Task: estimate the ML-r²SCAN result for tetragonal CuPd12Ba3 in P4/mmm.
Answer: predicted energy band gap 0.00 eV